Rough figures, taken from calculations and perturbed at random

4H-carborundum, complex of a Cl-for-C substitution and a vanadium-for-Si substitution | approximate DFT-HSE06 | (3+/2+) level relative to the valence band maximum: 0.41 eV
α-Al2O3, first-neighbour pair formed by the C_Al substitutional defect and the C-on-O substitution | approximate HSE06 (remark: a level of C_Al–C_O may be missing) | association energy for C_Al(0) + C_O(-1) → C_Al–C_O(-1): 4.95 eV
hafnon (HfSiO4), complex of nitrogen on the oxygen site and silicon at a hafnium site | approximate HSE06 | 0/-1 ionization level above the VBM: 2.28 eV
wurtzite ZnO (P63mc), Sn-on-Zn substitution adjacent to Sn substituting for Zn | approximate HSE06 | Fermi-level-dependent binding energy at the conduction band's bottom: -0.15 eV
ZB GaAs, complex of Ga at an As site and interstitial H | approximate HSE06 | binding energy for Ga_As(-1) + H_i(+1) → Ga_As–H_i(0): 1.55 eV
bixbyite Y2O3, Ge_Y-Si_Y complex | approximate HSE06 | ε(+3/+2) referenced to the valence band edge: 0.41 eV
wurtzite GaN (P63mc), Fe_Ga-Ga_i pair | approximate HSE06 (remark: Fe_Ga–Ga_i(+2) has rearranged away from the named sites) | energy released by the reaction Fe_Ga(0) + Ga_i(+2) → Fe_Ga–Ga_i(+2): 3.47 eV
Hf0.5Zr0.5O2 in hafnia's polar orthorhombic form, with Hf and Zr in alternate (001) planes, one W atom in place of a host Hf atom immediately neighbouring the Mg_Hf substitutional defect | approximate HSE06 | transition level above valence band (-2/-3): 5.15 eV
Ir (Fm-3m), Mg on the Ir site paired with a Ir vacancy, fcc | approximate r2SCAN | migration barrier (in all three dimensions): 2.72 eV
La2O3, interstitial Br atoms [+1], hexagonal | approximate r2SCAN | long-range migration barrier (within the (0 0 1) plane): 2.05 eV
wurtzite AlN, H_i defect and Ga on the Al sublattice side by side | approximate HSE06 | binding energy of the neutral pair: -0.27 eV
InGaZnO4 (P2/m), Ga vacancy beside Sn on the In site, an ordered alloy | approximate HSE06 (remark: v_Ga can rearrange into a lower defect) | binding energy of the -2 complex: 0.87 eV